Estimates from a network trained on simulations for possibly hypothetical materials (not first-principles results)

[ML-r2SCAN+U and HSE06] CaLaMnWO6 (space group P-1): static dielectric constant = 24
[ML-r2SCAN and r2SCAN+rVV10] lithium ammonium monofluorophosphate (NH4LiPO3F) (space group P21/c): static dielectric constant = 5.0
[ML-r2SCAN meta-GGA] AgZn3ScS5 (space group P1): static dielectric constant = 10
[ML-r2SCANh] CaAl2Se4 (space group Fddd): static dielectric constant = 10
[ML-r2SCAN+U] NaSc3Co2O6 (space group C2/m): static dielectric constant = 17
[ML-r2SCAN meta-GGA] Cs12SiP6Pd3O25 (space group P222): static dielectric constant = 7
[ML-HSEsol] Ba3AlAsSe3 (space group Pmn21): static dielectric constant = 13
[ML-r2SCAN and r2SCAN+rVV10] MgHgZn2Se4 (space group I-42m): static dielectric constant = 11
[ML-r2SCAN meta-GGA] Zr3Pt3Sb4 (space group I-43d): static dielectric constant = 44
[ML-r2SCAN and r2SCAN+rVV10] BaZn3HgS5 (space group P-1): static dielectric constant = 14
[ML-r2SCANh] La4P2O9 (space group P1): static dielectric constant = 14
[ML-r2SCAN meta-GGA] NZP-type CaHf4(PO4)6: static dielectric constant = 9
[ML-r2SCAN meta-GGA] BaZn3O4 (space group P21/m): static dielectric constant = 14
[ML-r2SCAN meta-GGA] calcium antimonide (Ca3Sb2) (space group Ia-3): static dielectric constant = 10
[ML-HSE06 hybrid DFT] PbTi3O7 (space group R3m): static dielectric constant = 64
[ML-HSE06 hybrid DFT] Y2ZnZrO6 (space group R3): static dielectric constant = 20
[ML-r2SCAN, with HSE06's ε∞] Si5O9Te (space group P21): static dielectric constant = 4.5
[ML-r2SCAN meta-GGA] Sc3Bi5O12 (space group P4/m): static dielectric constant = 28
[ML-PBEsol+U] Sr6Ta3Bi2O17 (space group P2): static dielectric constant = 37
[ML-r2SCAN+U and HSE06] CaMnP4O12 (space group C2/c): static dielectric constant = 6.0
[ML-r2SCAN and PBEsol+U] TlAgMg2F6 (space group Fm-3m): static dielectric constant = 15
[ML-r2SCAN+U, with PBEsol+U's ε∞] Ba6SrNi2O9 (space group I4mm): static dielectric constant = 34
[ML-r2SCAN meta-GGA] AgZrSi2O7 (space group C2): static dielectric constant = 15
[ML-r2SCAN meta-GGA] ordered Hg0.5Zn0.5S (space group P3m1): static dielectric constant = 14